Estimates, from a fitted model

# ML-estimated melting point [K]; ML-estimated average volume per atom [Å^3]; ML-estimated Debye characteristic temperature [kelvins]; ML-estimated thermal conductivity [W m⁻¹ K⁻¹]; ML-estimated linear thermal expansion coefficient [ppm/°C]
thallium(I) triiodide | 487 41 92.1 0.444 42
SrMg | 922 37 230 31.9 21
I6 K3 Y1 | 877 44 119 0.67 35
As1 Cs3 S3 | 892 36 138 0.57 30
Ni2 Pb5 Zr4 | 1374 21 247 8.6 13
RbAgCl2 | 709 27 161 0.57 33
Co1 Lu1 N2 (space group Amm2) | 1865 11.6 409 18.0 8
Cu2 Rh1 | 1375 12.5 357 77 13
As6 Eu5 Ge2 | 1454 27 221 1.48 14
Cd2Cu | 733 18.1 239 110 23
Tb0.01Ho0.99Au | 1916 22 188 18.0 15
La2Tl | 1404 33 161 3.69 13
Cl9 Cs3 Tb2 | 1106 32 168 0.69 31
EuSe0.81V0.2O0.015 | 1875 28 218 2.06 16
Eu1 Sn1 | 1453 31 196 8.3 18
Br1 Ca2 H3 | 1192 15.4 408 3.48 20